A fitted model's guesses.

Compound & Symmetry & System & Method & Result \\
\hline
RbDyCdSe3 & Cmcm & at 300 K & ML-r2SCAN+rVV10 & lattice thermal conductivity without isotope scattering 1.3 W m⁻¹ K⁻¹ \\
orthorhombic BaSrCdSbP & #36 & temperature: 300 & ML-r2SCAN+rVV10 & directionally averaged lattice thermal conductivity κ$_l$ at 300 K for a monoisotopic composition (Peierls–Boltzmann equation, r2SCAN) 1.7 W m⁻¹ K⁻¹ \\
rhombohedral Al$_6$MoO$_{12}$ & #148 & - & ML-DFT-r2SCAN & directionally averaged lattice thermal conductivity κ$_l$ at 300 K for a monoisotopic composition (Peierls–Boltzmann equation, r2SCAN) 7 W m⁻¹ K⁻¹ \\
rhombohedral Ca$_6$Y$_3$ScSb$_6$O$_{28}$ & #148 & temp. 300 K & ML-DFT-r2SCAN & lattice thermal conductivity without isotope scattering 2.8 W m⁻¹ K⁻¹ \\